{"compound": "HfSiO₄ with a crystalline Rh₃Ti metal gate, interfacial oxygen 7 nm⁻²", "method": "ML-DFT-r2SCAN", "remark": "a learned potential made the glass; this method failed a lab check", "effective work function of the metal on the dielectric [eV]": 5.75}
{"compound": "Al₂O₃ with a largely disordered Ba₃Nb metal gate", "method": "ML-DFT-r2SCAN", "remark": "a learned potential made the glass; this method failed a lab check", "effective work function of the metal on the dielectric [eV]": 3.13}